{"compound": "K2SnF6 (potassium hexafluorostannate)", "space_group": "P-3m1, no. 164", "method": "ML-r²SCAN", "average electron effective mass [m0]": 0.70}
{"compound": "CaSc2V4Cd3S2O24", "space_group": "P2_1, no. 4", "method": "ML-r2SCAN, over all directions", "average electron effective mass [m0]": 16.1}
{"compound": "Pb3O(BO3)F", "space_group": "P1, no. 1", "method": "ML-r2SCAN+rVV10, without spin-orbit coupling, over all directions", "average electron effective mass [m0]": 0.81}
{"compound": "LiSrCrF6", "space_group": "P312, no. 149", "method": "ML-r2SCAN+U", "average electron effective mass [m0]": 17.9}
{"compound": "Ca4Se3S", "space_group": "P2/c, no. 13", "method": "ML-r2SCAN+rVV10", "average electron effective mass [m0]": 0.41}
{"compound": "C4H8Cd3N6O10S2", "space_group": "P21/c", "method": "ML-r2SCAN+rVV10", "average electron effective mass [m0]": 0.79}
{"compound": "Cs2Be2SnF8", "space_group": "R-3m, no. 166", "method": "ML-r²SCAN", "average electron effective mass [m0]": 1.64}
{"compound": "CsNaAgAs", "space_group": "P-1, no. 2", "method": "ML-r2SCAN+rVV10", "average electron effective mass [m0]": 0.33}
{"compound": "In4SeS3", "space_group": "Pmn21", "method": "ML-r²SCAN", "average electron effective mass [m0]": 0.51}
{"compound": "Mg2Sc3WS8", "space_group": "R-3m, no. 166", "method": "ML-r²SCAN", "average electron effective mass [m0]": 0.88}
{"compound": "TlBa2RhNb2O9", "space_group": "P-3m1", "method": "ML-r²SCAN", "average electron effective mass [m0]": 0.71}
{"compound": "Rb8I5Br2Cl", "space_group": "P-1, no. 2", "method": "ML-r2SCAN+rVV10", "average electron effective mass [m0]": 0.38}
{"compound": "C10H16S4O5", "space_group": "C2/c, no. 15", "method": "ML-r2SCAN+rVV10", "average electron effective mass [m0]": 7.5}
{"compound": "MgAl3GeN5", "space_group": "Pmn2_1, no. 31", "method": "ML-r²SCAN", "average electron effective mass [m0]": 0.31}
{"compound": "Li4Bi2O5", "space_group": "P-1, no. 2", "method": "ML-r²SCAN", "average electron effective mass [m0]": 0.96}
{"compound": "C11H14ClN3As3S", "space_group": "P-1, no. 2", "method": "ML-r2SCAN+rVV10", "average electron effective mass [m0]": 3.8}
{"compound": "Cu2InCrO4", "space_group": "P-3m1, no. 164", "method": "ML-r2SCAN+U", "average electron effective mass [m0]": 0.60}
{"compound": "Mg3CdS4", "space_group": "P-43m", "method": "ML-r²SCAN", "average electron effective mass [m0]": 0.269}
{"compound": "CaMg2P2", "space_group": "C2/m, no. 12", "method": "ML-r²SCAN", "average electron effective mass [m0]": 0.47}
{"compound": "NaLa4AuO8", "space_group": "Cmmm", "method": "ML-r²SCAN", "average electron effective mass [m0]": 1.31}
{"compound": "LiHfGaN2O9", "space_group": "C2/m, no. 12", "method": "ML-r2SCAN+rVV10", "average electron effective mass [m0]": 3.1}
{"compound": "CaThZr3B3N9", "space_group": "C2/c, no. 15", "method": "ML-r²SCAN", "average electron effective mass [m0]": 1.19}
{"compound": "VO2·H2O", "space_group": "C2/c", "method": "ML-r2SCAN+U", "average electron effective mass [m0]": 2.53}
{"compound": "Cu3InTiSe4", "space_group": "P2_1/m, no. 11", "method": "ML-r²SCAN", "average electron effective mass [m0]": 1.29}
{"compound": "Mg3In2Cl8", "space_group": "C2/m", "method": "ML-r2SCAN+rVV10", "average electron effective mass [m0]": 1.09}
{"compound": "Cr6H6NNaO3Te", "space_group": "P2_1/c, no. 14", "method": "ML-r2SCAN+rVV10", "average electron effective mass [m0]": 4.3}
{"compound": "BaZnCo2F8", "space_group": "P-1", "method": "ML-r2SCAN+U", "average electron effective mass [m0]": 0.63}
{"compound": "MnGa15As15Te", "space_group": "R3m", "method": "ML-r²SCAN", "average electron effective mass [m0]": 0.078}
{"compound": "BiGaO3", "space_group": "P4mm, no. 99", "method": "ML-r²SCAN", "average electron effective mass [m0]": 0.31}
{"compound": "lanthanum zirconate pyrochlore", "method": "ML-r²SCAN", "average electron effective mass [m0]": 1.43}
{"compound": "Sr12MoSe7O36", "space_group": "R-3m", "method": "ML-r²SCAN", "average electron effective mass [m0]": 3.6}
{"compound": "RbH2PO3Se", "space_group": "Cm, no. 8", "method": "ML-r²SCAN", "average electron effective mass [m0]": 0.45}